Approximate values from a learned model

When Pm-3m NiAl(111) on P6322 BaAl2O4(0001) is calculated with ML-r²SCAN+rVV10 with HSE06 band edges (remark: this method failed a lab check), the electron barrier is 1.25 eV.
When a crystalline Ir3Ta gate on amorphous Al2O3, with 2 interfacial O atoms per nm² is calculated with ML-DFT (r2SCAN) (remark: a learned potential made the glass), the unrelaxed work of separation is 2.67 J/m².
When GaZn2Ti5N2 in P63/mmc is calculated with ML-DFT (r2SCAN), the shear modulus is 97 GPa.
We ran ML-r²SCAN+rVV10 on Cu3Au(111) on In2O3(01−12) (corundum structure) (remark: this method failed a lab check) and found that its work of separation is 1.58 J/m².
We ran ML-r²SCAN+rVV10 on a bilayer of HfTe3 (remark: this method failed a lab check) and found that its work of separation is 0.381 J/m².
When a MgAu (111) [Pm-3m] contact to In4Te3 (010) [Pnnm] is calculated with ML-r²SCAN+rVV10 with HSE06 band edges (remark: this method failed a lab check), the electron barrier is 0.22 eV.
When In4Mg3Rh2 in P2/m is calculated with ML-DFT (r2SCAN), the predicted band gap is 0.00 eV.
When a-Si67N13H20 (ρ = 2.288 g/cm³) is calculated with ML-DFT (r2SCAN) (remark: a learned potential made the glass), the static dielectric constant is 13.5.
When Fe2CaO6 in P-31m is calculated with ML-DFT (r2SCAN), the shear modulus is 59 GPa.
We ran ML-DFT (r2SCAN) on the neutral O vacancy (V_O) in NbTa3Ag4O12 in R3 (O-rich) and found that its defect formation energy is 4.49 eV.
We ran ML-DFT (r2SCAN) on Mn6NiZn in P4/mmm and found that its shear modulus is 58 GPa.
We ran ML-DFT (r2SCAN) on Ca2Ni4PdO10 in Cm (at 300 K) and found that its isotopically pure lattice thermal conductivity is 10.7 W/(m K).